Surrogate-model predictions

AgMg(110) on HfSi2(111) (C49 structure) was studied in ML-predicted r²SCAN+rVV10 (remark: this method has passed no lab check, and failed one on pairs that react), where its separation work equals 2 J m-2.
Within ML-predicted r²SCAN+rVV10, I4/mcm CuAl2(101) on Fm-3m HfC(100) is found to have an ideal work of separation (W_sep) of 2.4 J m-2.
Fm-3m YH2(111) on P6/mmm NdGa2(0001) was studied in ML-predicted r²SCAN+rVV10, where its ideal work of separation (W_sep) equals 1.6 J m-2.
the face-centered cubic aluminum(111)/chalcopyrite silver aluminum telluride (103) interface was studied in ML-predicted r²SCAN+rVV10 (remark: this method failed a lab check: work of separation), where its ideal work of separation (W_sep) equals 0.8 J m-2.
Within ML-predicted r²SCAN+rVV10, the Fe2P-type palladium silicide (0001)/cubic PtSn₂(110) interface is found to have an ideal work of separation (W_sep) of 2.1 J m-2.
Within ML-predicted r²SCAN+rVV10, Tl(0001) on BaO-ended BaSnO3(001) (cubic perovskite structure) (remark: this method failed a lab check: a work of adhesion's change between two substrates) is found to have a separation work of 0.6 J m-2.
P-6m2 TaN(11-20) on P63/mmc Zr(0001) was studied in ML-predicted r²SCAN+rVV10, where its ideal work of separation (W_sep) equals 4.4 J m-2.
Within ML-predicted r²SCAN+rVV10, the orthorhombic zirconium pentatelluride (010)/hexagonal zinc(10-10) interface is found to have an ideal work of separation (W_sep) of 0.3 J m-2.
the hexagonal vanadium diboride (10-12)/cubic tantalum nitride (100) interface was studied in ML-predicted r²SCAN+rVV10, where its ideal work of separation (W_sep) equals 4.6 J m-2.
the tetragonal Hf₃Si₂(111)/orthorhombic scandium digermanide (010) interface was studied in ML-predicted r²SCAN+rVV10, where its ideal work of separation (W_sep) equals 3.3 J m-2.
Within ML-predicted r²SCAN+rVV10, R-3m RbPrSe2(0001) on R-3m Al4C3(0001) is found to have an ideal work of separation (W_sep) of 0.2 J m-2.
Within ML-predicted r²SCAN+rVV10, the half-Heusler TaRuSb(110)/cubic sodium bromide (100) interface is found to have an ideal work of separation (W_sep) of 0.5 J m-2.